Machine-learning estimates, not calculations

orthorhombic Co2Si(001) covered by tetragonal W5Si3(110) by estimated r2SCAN+rVV10 => work per unit area to separate the interface into two free surfaces 4.51 J m-2